Approximate values from a learned model for materials that may not exist.

melt-quenched amorphous Ta0.53Bi0.28Si0.19O2.125 was studied in ML-r2SCAN with HSE06's shift (remark: a learned potential made the glass; this method failed a lab check), where its predicted Tauc gap energy ET equals 4.40 eV.

Within ML-r2SCAN with HSE06's shift, amorphous Ti70Hf19Si11 oxynitride with 31% N (remark: a learned potential made the glass; this method failed a lab check) is found to have a predicted Tauc gap energy ET of 3.27 eV.

melt-quenched amorphous Ti0.57La0.43O1.785 was studied in ML-r2SCAN with HSE06's shift (remark: a learned potential made the glass; this method failed a lab check), where its predicted Tauc gap energy ET equals 4.43 eV.

melt-quenched amorphous Hf0.65B0.35O1.825 was studied in ML-r2SCAN with HSE06's shift (remark: a learned potential made the glass; this method failed a lab check), where its predicted Tauc gap energy ET equals 5.73 eV.

melt-quenched amorphous In0.1Zn0.04Ge0.12Se0.74 was studied in ML-r2SCAN with HSE06's shift (remark: a learned potential made the glass; this method failed a lab check), where its predicted Tauc gap energy ET equals 1.53 eV.

amorphous Ca37Pb34Te15Bi14 oxide was studied in ML-r2SCAN with HSE06's shift (remark: a learned potential made the glass; this method failed a lab check), where its predicted Tauc gap energy ET equals 3.02 eV.

Within ML-r2SCAN with HSE06's shift, melt-quenched amorphous La0.48Ta0.29B0.14Hf0.09O1.835 (remark: a learned potential made the glass; this method failed a lab check) is found to have a predicted Tauc gap energy ET of 5.19 eV.

Within ML-r2SCAN with HSE06's shift, amorphous Si44Mg43Al13 oxide (remark: a learned potential made the glass; this method failed a lab check) is found to have a predicted Tauc gap energy ET of 5.83 eV.

melt-quenched amorphous Ge0.58P0.17Ti0.16Zr0.09O2.085 was studied in ML-r2SCAN with HSE06's shift (remark: a learned potential made the glass; this method failed a lab check), where its predicted Tauc gap energy ET equals 4.80 eV.

Within ML-r2SCAN with HSE06's shift, amorphous Ta38Ti36Hf18Nb8 oxide (remark: a learned potential made the glass; this method failed a lab check) is found to have a predicted Tauc gap energy ET of 4.28 eV.

Within ML-r2SCAN with HSE06's shift, amorphous Hf95La5 oxynitride with 42% N (remark: a learned potential made the glass; this method failed a lab check) is found to have a predicted Tauc gap energy ET of 3.37 eV.

Within ML-r2SCAN with HSE06's shift, amorphous Ge52Te48 (remark: a learned potential made the glass; this method failed a lab check) is found to have a predicted Tauc gap energy ET of 0.34 eV.

Within ML-r2SCAN with HSE06's shift, melt-quenched amorphous Al0.92Y0.08O1.5 (remark: a learned potential made the glass; this method failed a lab check) is found to have a predicted Tauc gap energy ET of 5.75 eV.

melt-quenched amorphous Ge–Te–S (60 at.% Ge, 20 at.% Te and 20 at.% S) was studied in ML-r2SCAN with HSE06's shift (remark: a learned potential made the glass; this method failed a lab check), where its predicted Tauc gap energy ET equals 0.40 eV.

melt-quenched amorphous Al0.56Ba0.23Si0.21O1.49 was studied in ML-r2SCAN with HSE06's shift (remark: a learned potential made the glass; this method failed a lab check), where its predicted Tauc gap energy ET equals 5.85 eV.

Within ML-r2SCAN with HSE06's shift, melt-quenched amorphous silicon hafnium oxynitride (Hf/(Si+Hf) = 0.17, N/(N+O) = 0.64) (remark: a learned potential made the glass; this method failed a lab check) is found to have a predicted Tauc gap energy ET of 4.00 eV.